Cl on O's site in C18H12BrN5O (P-1) was studied in ML-r2SCAN with HSE06 band edges (remark: further charges may be stable), where its ε(0/-1) − E_v equals 3.1 eV. A vanadium vacancy in vanadia (P4_12_12) was studied in ML-HSE06 (remark: further charges may be stable), where its ε(0/-1) − E_v equals 1.5 eV. Within ML-HSE06, Rh on Zn's site in ZnS (F-43m) (remark: further charges may be stable) is found to have an ε(0/-1) − E_v of 2.3 eV. Within ML-r2SCAN with HSE06 band edges, Mn on the Ga site in Ga2Si2O7 (P2_1/c) (remark: further charges may be stable) is found to have an ε(0/-1) − E_v of 3.8 eV.